a-SiO2/(Ge,B)Ox/a-HfO2 (Ge:B = 75:25 in the interlayer)
functional: ML-r2SCAN meta-GGA
remark: a learned potential made the glass; this method failed a lab check; the HfO2 is largely crystalline
gate threshold voltage shift: -0.106 V

amorphous SiO2/HfO2 with an oxide layer of 75% Sc and 25% Zr
functional: ML-r2SCAN meta-GGA
remark: a learned potential made the glass; this method failed a lab check; the HfO2 is largely crystalline
gate threshold voltage shift: -0.099 V

a-SiO2/(La,Ga)Ox/a-HfO2 (La:Ga = 75:25 in the interlayer)
functional: ML-r2SCAN meta-GGA
remark: a learned potential made the glass; this method failed a lab check; the HfO2 is largely crystalline
gate threshold voltage shift: -0.517 V

a-SiO2/(V,Mg)Ox/a-HfO2 (V:Mg = 75:25 in the interlayer)
functional: ML-r2SCAN meta-GGA
remark: a learned potential made the glass; this method failed a lab check; the HfO2 is largely crystalline
gate threshold voltage shift: -0.198 V

a-SiO2/(Sn,B)Ox/a-HfO2 (Sn:B = 75:25 in the interlayer)
functional: ML-r2SCAN meta-GGA
remark: a learned potential made the glass; this method failed a lab check; the HfO2 is largely crystalline
gate threshold voltage shift: -0.041 V

a-SiO2/(Ag,La)Ox/a-HfO2 (Ag:La = 50:50 in the interlayer)
functional: ML-r2SCAN meta-GGA
remark: a learned potential made the glass; this method failed a lab check; the HfO2 is largely crystalline
gate threshold voltage shift: -0.872 V

amorphous SiO2/HfO2 with an oxide layer of 75% Ag and 25% Rb
functional: ML-r2SCAN meta-GGA
remark: a learned potential made the glass; this method failed a lab check; the HfO2 is largely crystalline
gate threshold voltage shift: -1.287 V

a-SiO2/(Ta,La)Ox/a-HfO2 (Ta:La = 75:25 in the interlayer)
functional: ML-r2SCAN meta-GGA
remark: a learned potential made the glass; this method failed a lab check; the HfO2 is largely crystalline
gate threshold voltage shift: -0.264 V

amorphous SiO2/HfO2 with an oxide layer of 50% Gd and 50% Y, at 10.9×10¹⁴ cations/cm²
functional: ML-r2SCAN meta-GGA
remark: a learned potential made the glass; this method failed a lab check; the HfO2 is largely crystalline
gate threshold voltage shift: -0.425 V

amorphous SiO2/HfO2 with an oxide layer of 75% Pr and 25% Gd
functional: ML-r2SCAN meta-GGA
remark: a learned potential made the glass; this method failed a lab check; the HfO2 is largely crystalline
gate threshold voltage shift: -0.584 V

a-SiO2/(Sn,Cs)Ox/a-HfO2 (Sn:Cs = 75:25 in the interlayer)
functional: ML-r2SCAN meta-GGA
remark: a learned potential made the glass; this method failed a lab check; the HfO2 is largely crystalline
gate threshold voltage shift: -0.562 V

a-SiO2/(Dy,Y)Ox/a-HfO2 (Dy:Y = 75:25 in the interlayer)
functional: ML-r2SCAN meta-GGA
remark: a learned potential made the glass; this method failed a lab check; the HfO2 is largely crystalline
gate threshold voltage shift: -0.388 V

a-SiO2/(V,W)Ox/a-HfO2 (V:W = 50:50 in the interlayer)
functional: ML-r2SCAN meta-GGA
remark: a learned potential made the glass; this method failed a lab check; the HfO2 is largely crystalline
gate threshold voltage shift: -0.216 V

a-SiO2/(Ca,Tc)Ox/a-HfO2 (Ca:Tc = 50:50 in the interlayer)
functional: ML-r2SCAN meta-GGA
remark: a learned potential made the glass; this method failed a lab check; the HfO2 is largely crystalline
gate threshold voltage shift: -0.570 V

amorphous SiO2/HfO2 with an oxide layer of 50% Sc and 50% Ge
functional: ML-r2SCAN meta-GGA
remark: a learned potential made the glass; this method failed a lab check; the HfO2 is largely crystalline
gate threshold voltage shift: -0.084 V

amorphous SiO2/HfO2 with an oxide layer of Ag, at 10.9×10¹⁴ cations/cm²
functional: ML-r2SCAN meta-GGA
remark: a learned potential made the glass; this method failed a lab check; the HfO2 is largely crystalline
gate threshold voltage shift: -0.945 V

a-SiO2/(Tl,Lu)Ox/a-HfO2 (Tl:Lu = 75:25 in the interlayer)
functional: ML-r2SCAN meta-GGA
remark: a learned potential made the glass; this method failed a lab check; the HfO2 is largely crystalline
gate threshold voltage shift: -0.972 V

a-SiO2/(Al,Tl)Ox/a-HfO2 (Al:Tl = 75:25 in the interlayer)
functional: ML-r2SCAN meta-GGA
remark: a learned potential made the glass; this method failed a lab check; the HfO2 is largely crystalline
gate threshold voltage shift: -0.313 V

stack with Sr oxide between amorphous SiO2 and amorphous HfO2 at a coverage of 10.9×10¹⁴ cations/cm²
functional: ML-r2SCAN meta-GGA
remark: a learned potential made the glass; this method failed a lab check; the HfO2 is largely crystalline
gate threshold voltage shift: -1.148 V

a-SiO2/(Lu,Sn)Ox/a-HfO2 (Lu:Sn = 50:50 in the interlayer)
functional: ML-r2SCAN meta-GGA
remark: a learned potential made the glass; this method failed a lab check; the HfO2 is largely crystalline
gate threshold voltage shift: -0.131 V

a-SiO2/(In,Mg)Ox/a-HfO2 (In:Mg = 50:50 in the interlayer)
functional: ML-r2SCAN meta-GGA
remark: a learned potential made the glass; this method failed a lab check; the HfO2 is largely crystalline
gate threshold voltage shift: -0.270 V

amorphous SiO2/HfO2 with an oxide layer of 75% Sn and 25% P
functional: ML-r2SCAN meta-GGA
remark: a learned potential made the glass; this method failed a lab check; the HfO2 is largely crystalline
gate threshold voltage shift: -0.159 V

a-SiO2/(V,Tm)Ox/a-HfO2 (V:Tm = 50:50 in the interlayer)
functional: ML-r2SCAN meta-GGA
remark: a learned potential made the glass; this method failed a lab check; the HfO2 is largely crystalline
gate threshold voltage shift: -0.135 V

a-SiO2/(Ca,Ti)Ox/a-HfO2 (Ca:Ti = 50:50 in the interlayer)
functional: ML-r2SCAN meta-GGA
remark: a learned potential made the glass; this method failed a lab check; the HfO2 is largely crystalline
gate threshold voltage shift: -0.442 V